Machine-learning estimates for materials that may not exist:

ML-r²SCAN run on TiPd2Te3 (P21/m, no. 11) finished: phonon-limited resistivity at 300 K = 121 μΩ cm
ML-r2SCAN+rVV10 run on amorphous PSiOxNy (P:Si = 63:37, O:N = 24:76) (remark: a learned potential made the glass) finished: formation energy = -1.21 eV/atom
ML-r²SCAN run on MoB2O6 (P1, no. 1) finished: estimated band gap = 2.99 eV
ML-r2SCAN+rVV10 on a learned potential's paths run on CaYCuSe3 (P21/m, no. 11), vacancy-mediated selenium self-diffusion, ion charge: -2, path: the easiest finished: migration barrier = 1.23 eV
ML-r²SCAN run on NbRh2Pd (0 0 1) (P4/mmm, no. 123) finished: work function = 4.38 eV
ML-r²SCAN run on crystalline TcW on amorphous ZrO2 (remark: a learned potential made the glass; this method failed a lab check) finished: effective work function = 4.09 eV
ML-r²SCAN run on GePdTl2 (0 0 1) (Cmcm, no. 63) finished: surface energy = 0.39 J/m2
ML-r2SCAN and r2SCAN+rVV10 run on C30H30N6O4 (P-1) finished: static dielectric constant = 4.06